Rough figures, taken from calculations and perturbed at random

Compound, Space group, System, Functional, Remark, Result
SnO2, -, "vacancy-mediated Ti_Sn (V_Sn partner) in the -4 charge state, rutile", approximate r2SCAN, -, migration enthalpy (along [0 0 1]) 2.62 eV
cuprite Cu2O, -, N_O-Zn_Cu pair, approximate HSE06, -, binding energy evaluated at the conduction band's bottom 0.09 eV
MgO, Fm-3m, B on the Mg site next to a vacant O site, approximate HSE06, B_Mg–v_O can rearrange into a lower defect, E_C − ε(0/-1) 1.04 eV
β-Ga2O3, -, Ge_Ga-O_i pair, approximate HSE06, -, neutral-state association energy 1.47 eV